# Estimates from a network trained on simulations (not simulated directly)

Q: What does ML-r²SCAN give for NbSm4LiRb2O12 in Cmc21 (temp. 300 K)?
A: The lattice thermal conductivity without isotope scattering is 2.32 W/(m K).